Approximate values: calculated results with some random noise added.

For the partition energy (inside In0.5Al0.5As less inside In0.5Ga0.5As) of the In<sub>0.5</sub>Al<sub>0.5</sub>As/In<sub>0.5</sub>Ga<sub>0.5</sub>As(001) heterostructure with an interfacial As atom replaced by O (impurity sheet density 1.44×10¹⁴ cm⁻²), approximate DFT-r2SCAN yields -1.0 eV.
Estimated partition energy (inside Si0.75Ge0.25 less inside Si) for O_i at the Si<sub>0.75</sub>Ge<sub>0.25</sub>/Si(110) heterointerface (impurity sheet density 1.19×10¹⁴ cm⁻²) (remark: the alloy is an ordered stand-in) (approximate DFT-r2SCAN): about -0.04 eV.
Evaluating the partition energy (inside Si less inside Si0.75Ge0.25) for the Si-on-Si<sub>0.75</sub>Ge<sub>0.25</sub>(001) heterojunction with Zn incorporated on an interfacial Ge or Si lattice site (impurity sheet density 1.66×10¹⁴ cm⁻²) (remark: the alloy is an ordered stand-in) with approximate DFT-HSE06 gives 0.32 eV.
In the approximate DFT-r2SCAN description of Mg substituting for Ge or Si at the Ge/Si(001) heterointerface (impurity sheet density 1.69×10¹⁴ cm⁻²), the partition energy (inside Ge less inside Si) is -0.97 eV.
The value we adopt for the approximate DFT-HSE06 partition energy (inside Si0.5Ge0.5 less inside Si) of Se in place of Ge or Si at the interface of Si0.5Ge0.5 on Si(001) (1.69×10¹⁴ per cm²) (remark: the alloy is an ordered stand-in) is 0.08 eV.
Entry for Si<sub>0.5</sub>Ge<sub>0.5</sub> on (110) Si with Pb substitution for either Ge or Si at the interface (impurity sheet density 1.19×10¹⁴ cm⁻²) (remark: the alloy is an ordered stand-in): approximate DFT-HSE06 partition energy (inside Si0.5Ge0.5 less inside Si) = about -0.1 eV.
Density functional theory with approximate DFT-r2SCAN puts the partition energy (inside Ge less inside Si) for interstitial Na at the Ge/Si(111) interface (impurity sheet density 1.95×10¹⁴ cm⁻²) at about -0.10 eV.
In approximate DFT-HSE06, the partition energy (inside In0.25Ga0.75As less inside GaAs) associated with the In<sub>0.25</sub>Ga<sub>0.75</sub>As/GaAs(001) heterostructure with an interfacial As atom replaced by C (impurity sheet density 1.56×10¹⁴ cm⁻²) is -0.08 eV.
Going by approximate DFT-r2SCAN, the partition energy (inside Si0.5Ge0.5 less inside Si) for P in place of Ge or Si at the interface of Si0.5Ge0.5 on Si(110) (1.19×10¹⁴ per cm²) (remark: the alloy is an ordered stand-in) should be about -0.04 eV.
The approximate DFT-HSE06 functional places the partition energy (inside In0.25Ga0.75As less inside GaAs) for Si_Ga or Si_In at the In<sub>0.25</sub>Ga<sub>0.75</sub>As/GaAs(001) interface (impurity sheet density 1.56×10¹⁴ cm⁻²) at 0.1 eV.
With the approximate DFT-HSE06 functional, the partition energy (inside Si0.5Ge0.5 less inside Si) for Si<sub>0.5</sub>Ge<sub>0.5</sub> on (110) Si with Tl substitution for either Ge or Si at the interface (impurity sheet density 1.19×10¹⁴ cm⁻²) (remark: the alloy is an ordered stand-in) works out to -0.20 eV.
Within the approximate DFT-HSE06 approximation, the partition energy (inside In0.5Ga0.5P less inside GaAs) for Cd_Ga or Cd_In at the In<sub>0.5</sub>Ga<sub>0.5</sub>P/GaAs(001) interface (impurity sheet density 1.56×10¹⁴ cm⁻²) takes the value 0.04 eV.
The approximate DFT-HSE06 data give the partition energy (inside In0.25Ga0.75N less inside GaN) for B_Ga or B_In at the In<sub>0.25</sub>Ga<sub>0.75</sub>N/GaN(0001) interface (impurity sheet density 2.85×10¹⁴ cm⁻²) as about -0.62 eV.
In approximate DFT-r2SCAN, the partition energy (inside In0.25Ga0.75N less inside GaN) associated with B_Ga or B_In at the In<sub>0.25</sub>Ga<sub>0.75</sub>N/GaN(0001) interface (impurity sheet density 2.85×10¹⁴ cm⁻²) is about -0.58 eV.
